Machine-learning estimates, not calculations

According to ML-HSE06, As on O's site next to F on O's site in theta-Al2O3 (C2/m) has a pairing energy (As_{O}¹⁻ + F_{O}¹⁻ ⇌ (As_{O}-F_{O})²⁻, isolated defects minus complex) of 0.8 eV.
At the ML-HSE06 level, the S_{Ge}–Cl_{Ge} center in alpha-germanium shows a pairing energy (Cl_{Ge}²⁺ + S_{Ge}¹⁺ ⇌ (Cl_{Ge}-S_{Ge})³⁺, isolated defects minus complex) of 2.07 eV.
According to ML-estimated HSE06, the Cu_{i}–V_{O} center in α-quartz germanium oxide (P3_121) has a pairing energy (EF at midgap, isolated defects minus complex) of 0.67 eV.
According to ML-predicted HSE06, the O_{i}–Ba_{Hf} center in monoclinic hafnium dioxide has a pairing energy (Ba_{Hf}⁰ + O_{i}⁰ ⇌ (Ba_{Hf}-O_{i})⁰, isolated defects minus complex) of 1.6 eV.
At the surrogate HSE06 level, the O_{i}–B_{Ce} center in fluorite cerium(IV) oxide (remark: shallow levels aren't counted) shows an Ec − ε(1+/1-) of 2.09 eV.
According to ML-estimated HSE06, Cd on B's site next to Na on B's site in cubic BAs (F-43m) has a pairing energy (Cd_{B}¹⁻ + Na_{B}¹⁻ ⇌ (Cd_{B}-Na_{B})²⁻, isolated defects minus complex) of 0.03 eV.
At the estimated HSE06 level, the Na_{i}–H_{i} center in hafnium zirconate (Pc) (alloy with ordered site occupancy) (remark: shallow levels aren't counted) shows an ε(2+/0) − Ev of 3.76 eV.
According to ML-HSE06, the F_{i}–Re_{Zr} center in monoclinic zirconium oxide (P2_1/c) (remark: shallow levels aren't counted) has an ε(2-/3-) − Ev of 5.02 eV.